Estimates for ideal, clean interfaces

Compound & Functional & Remark & Work of separation [J/m²] \\
\hline
hexagonal Hf$_{3}$Al$_{3}$C$_{5}$(0001)/tetragonal CoPt(100) junction & ML-estimated r2SCAN+rVV10 & - & 3.37 \\
lithium(110)/lithium fluoride (110) (rock salt structure) interface & ML-estimated r2SCAN+rVV10 & this method failed a lab check: a work of adhesion's change between two substrates & 0.8 \\
Pm-3m ScPt(110) on Pm-3m ScAl3(110) & ML-estimated r2SCAN+rVV10 & - & 2.53 \\
tetragonal Hf$_{3}$Ge(100)/MAX-phase Ti$_{2}$AlN(0001) junction & ML-estimated r2SCAN+rVV10 & - & 3.81 \\